Within ML-r2SCAN+rVV10 with HSE06 band edges, Au(001) in contact with calcite-type CaCO₃(10−14) is found to have an n-type SBH of 4.36 eV.

Zr(0001) in contact with scheelite-type CaWO₄(112) was studied in ML-r2SCAN+rVV10 with HSE06 band edges, where its n-type SBH equals 0.98 eV.

Zr(0001) on La2SiO5(100) (X1 oxyorthosilicate structure) was studied in ML-r2SCAN+rVV10 with HSE06 band edges, where its n-type SBH equals 1.62 eV.

Pt(111) in contact with β-YF3-type YF₃(001) was studied in ML-r2SCAN+rVV10 with HSE06 band edges, where its n-type SBH equals 5.49 eV.